Estimates from a network trained on simulations for materials that may not exist (not first-principles results):

SnAgLaTe3 [Cmcm, #63] by ML-r2SCAN+rVV10 => electron effective mass m_n* (density of states) 0.95 mₑ
Ga-terminated Ti2GaC(0001) (211 MAX type)–Os(0001) interface by ML-r2SCAN+rVV10 => interfacial separation 2.12 angstrom
Cr3V11MnH2N7 [P1, #1] by ML-r²SCAN => N(E_F) 0.479 per eV per atom
Ga4Co3Ba2Ge [P-3m1, #164] by ML-r²SCAN => reflectivity for light of wavelength 650 nm 51.4 %